Estimated by a model fitted to DFT

{"compound": "cubic AuZn(111) deposited on cubic Co₂FeAl(110)", "method": "ML-predicted r2SCAN+rVV10", "interface separation energy [J/m^2]": 2.82}
{"compound": "Ru-terminated ruthenium monosilicide (111) with a scandium(0001) overlayer", "method": "ML-predicted r2SCAN+rVV10", "remark": "this method has passed no lab check, and failed one on pairs that react", "work of interfacial separation per unit area [J/m^2]": 4.28}
{"compound": "tetragonal dinickel boride (110) deposited on hexagonal beryllium(0001)", "method": "ML-predicted r2SCAN+rVV10", "interface separation energy [J/m^2]": 4.43}
{"compound": "cubic MgAg(110) deposited on cubic HoMg(110)", "method": "ML-predicted r2SCAN+rVV10", "interface separation energy [J/m^2]": 1.93}
{"compound": "orthorhombic LaRh(010) deposited on cubic sodium selenide (110)", "method": "ML-predicted r2SCAN+rVV10", "remark": "this method failed a lab check: work of separation", "interface separation energy [J/m^2]": 0.59}
{"compound": "cubic boron phosphide (110) deposited on hexagonal molybdenum diselenide (0001)", "method": "ML-predicted r2SCAN+rVV10", "interface separation energy [J/m^2]": 0.31}
{"compound": "zinc fluoride (100) with a cobalt aluminide (110) overlayer", "method": "ML-predicted r2SCAN+rVV10", "remark": "this method has passed no lab check, and failed one on pairs that react", "work of interfacial separation per unit area [J/m^2]": 0.9}
{"compound": "cubic magnesium phosphide (110) deposited on orthorhombic lanthanum yttrium oxide (001)", "method": "ML-predicted r2SCAN+rVV10", "interface separation energy [J/m^2]": 1.71}